Q: What does ML-r2SCAN give for amorphous Al44Sc39Si8Sr9 oxide (remark: a learned potential made the glass)?
A: The energy of formation (E$_{form}$) is -3.35 eV/atom.

Task: estimate the ML-r2SCAN with HSE06's shift result for Se$_{47}$Te$_{36}$Ge$_{17}$ glass (remark: a learned potential made the glass; this method failed a lab check).
Answer: predicted Tauc gap energy E$_T$ 1.03 eV

Q: What does ML-r2SCAN+rVV10 give for the GeO$_2$(101) (rutile structure)–CuZn(110) interface (remark: this method failed a lab check)?
A: The work of interfacial separation per unit area is 1.39 J m⁻².

Q: What does an ML model of a dielectric-dependent hybrid+SOC give for a PbZrO$_3$/La$_x$Bi$_{1-x}$InO$_3$ (x = 0.5) heterostructure (substrate: LaScO$_3$(001)) (remark: this method failed a lab check)?
A: The barrier height for holes going from the first layer to the second layer is 0.17 eV.

Q: What does ML-r2SCAN give for Al alloyed with P (T = 500 K)?
A: The ΔG$_{seg}$ at grain boundaries is -0.60 eV.

Task: estimate the ML-r2SCAN result for ScCrPaO$_6$ in P2$_1$2$_1$2, no. 18.
Answer: predicted E$_g$ 0.41 eV

Task: estimate the ML-r2SCAN+U result for LuCdHgMoP$_3$O$_{14}$ in P$\bar{1}$, no. 2.
Answer: incompressibility 74 GPa

Task: estimate the ML-r2SCAN with hybrid band edges result for the 4H-SiC/a-Ba$_{0.6}$Hf$_{0.4}$O$_{1.4}$ interface (remark: a learned potential made the glass; this method failed a lab check).
Answer: barrier height for electrons going from the semiconductor to the insulator 0.16 eV

Q: What does ML-HSE06 give for the (001) surface of Nb$_2$Pd$_2$GaBi in I$\bar{4}$2d, no. 122 (from the bulk band edges)?
A: The E$_{vac}$ − E$_{VBM}$ is 4.49 eV.

Q: What does an ML model of a dielectric-dependent hybrid+SOC give for a β-(In$_x$Ga$_{1-x}$)$_2$O$_3$ (x = 0.25)/β-(Al$_x$Ga$_{1-x}$)$_2$O$_3$ (x = 0.25) heterostructure (substrate: β-Al$_{1.25}$Ga$_{0.75}$O$_3$(010)) (remark: this method failed a lab check)?
A: The barrier height for electrons going from the first layer to the second layer is 1.13 eV.

Q: What does ML-r2SCAN give for a-Al$_2$O$_3$ covered by Sr$_3$Cr (remark: a learned potential made the glass)?
A: The unrelaxed interfacial separation energy per unit area is 2.64 J m⁻².

Task: estimate the ML-r2SCAN result for the (11$\bar{2}$0) surface of Ho$_2$CF$_2$ in P$\bar{3}$m1, no. 164 (from the bulk band edges) (remark: 4f levels left out).
Answer: E$_{vac}$ − E$_{VBM}$ 3.51 eV

Q: What does ML-r2SCAN+rVV10 give for the (112) surface of LiGeNbS$_5$ in Pnma, no. 62?
A: The E$_{vac}$ − E$_{VBM}$ is 5.97 eV.

Q: What does an ML model of a learned potential give for S$_{41}$Te$_{38}$Ge$_{15}$Sb$_6$ glass?
A: The ρ$_{mass}$ is 4.19 g/cm^3.

Q: What does ML-r2SCAN+rVV10 give for Ti$_{0.6}$Mg$_{0.2}$Nb$_{0.2}$O$_{1.76}$N$_{0.09}$ glass (remark: a learned potential made the glass)?
A: The mass density ρ$_m$ is 4.10 g/cm^3.

Task: estimate the ML-r2SCAN result for V in dilute solid solution in bcc Ca.
Answer: enthalpy of solution from the pure element 1.24 eV

Task: estimate the ML-r2SCAN+U result for TlPbCuSiO$_4$ in P2$_1$/c, no. 14.
Answer: average electron effective mass 0.75 m0

Task: estimate the ML-r2SCAN result for Y$_4$Ti$_4$Cu$_6$RuO$_8$ in R$\bar{3}$m, no. 166.
Answer: enthalpy of formation -2.10 eV/atom

Task: estimate the ML-r2SCAN+rVV10 result for the (10$\bar{1}$3) surface of MgMn$_2$P$_2$ in P$\bar{3}$m1, no. 164 (from the bulk band edges).
Answer: E$_{vac}$ − E$_{VBM}$ 4.46 eV

Q: What does ML-HSE06 give for CoMo3O(PO4)3 in P21/m?
A: The predicted E$_g$ is 1.92 eV.

Task: estimate the ML-r2SCAN result for Ba2SbIrO6 (10-11) in R-3, No. 148.
Answer: E$_{vac}$ − E$_{VBM}$ 3.17 eV

Task: estimate the ML-HSE06 result for a Ru atom occupying a Ga lattice site in HgGa$_4$As$_4$Se in R3m, no. 160 (remark: further charges may be stable).
Answer: donor level (0/+) above E$_v$ 0.36 eV

Q: What does ML-r2SCAN give for the (100) surface of CaMg$_3$Ge$_2$O$_8$ in Pnma, no. 62?
A: The E$_{vac}$ − E$_{VBM}$ is 5.40 eV.

Task: estimate the ML-r2SCAN result for the (211) surface of Sn$_4$Ge$_2$B$_3$Pd$_6$Rh$_{12}$ in I4/mmm, no. 139.
Answer: surface energy per unit area 1.75 J m⁻²

Q: What does ML-r2SCAN+rVV10 with HSE06 band edges give for the trigonal ZrS$_2$(0001)/rhombohedral CdCl$_2$(0001) interface, fit 2?
A: The barrier height for holes going from the film to the substrate is 2.00 eV.

Q: What does ML-r2SCAN+rVV10 give for Mo(110) on BaO-ended BaZrO3(001) (cubic perovskite structure) (remark: this method failed a lab check)?
A: The work of interfacial separation per unit area is 0.93 J m⁻².

Q: What does ML-r2SCAN give for ZnAl$_4$As$_4$S in R3, no. 146?
A: The r2SCAN-BTE orientationally averaged lattice thermal conductivity at 300 K in the isotopically pure limit is 20.4 W/m-K.

Task: estimate the ML-r2SCANh result for Y$_2$Ni$_2$HgPbO$_{12}$ in P$\bar{1}$, no. 2.
Answer: predicted E$_g$ 1.98 eV

Q: What does ML-r2SCAN+rVV10 with HSE06 band edges give for R-3m CaCN2(01-12) on Cmc21 Ge2ON2(110), fit 2?
A: The barrier height for holes going from the film to the substrate is 1.03 eV.

Task: estimate the ML-r2SCAN result for Bi$_2$OSe$_2$ in C2/m, no. 12.
Answer: r2SCAN-BTE orientationally averaged lattice thermal conductivity at 300 K in the isotopically pure limit 1.84 W/m-K

Task: estimate the ML model of the study of a defect (r2SCAN, against HSE06's band edges) result for H in an interstitial position in BeZnSi$_2$P$_4$ in I$\bar{4}$, no. 82 (remark: further charges may be stable).
Answer: ΔE$_f$ of the defect at midgap under optimal growth conditions for its formation 1.74 eV

Q: What does an ML model of the study of adsorption in HSE06 (starting from r2SCAN's structures) give for the (201) surface of C10H14O in Cmc21?
A: The ΔE_F* (HSE06) is 0.88 eV.